Machine-learning estimates, not calculations

P-421c Pd4S (110) on a P21/c MoO2 (10-1) substrate was studied in surrogate r2SCAN+rVV10, where its ideal work of separation equals 1.53 J m⁻².
P42/nmc HfO2(001) on R3m GeTe(11-20) was studied in surrogate r2SCAN+rVV10, where its ideal work of separation equals 0.37 J m⁻².